- H16C17BrClO4 (Pnma, No. 62): ML-DFT-HSE06 predicted energy gap 3.73 eV
- Tl2Zn3Te4 (Ibam): ML-DFT-HSE06 predicted energy gap 1.45 eV
- NaGaO2 (Pna21): ML-GW (G0W0 from r2SCAN) predicted energy gap 5.79 eV
- Ba3Sr3Al2In2P8 (P21): ML-DFT-HSE06 predicted energy gap 1.75 eV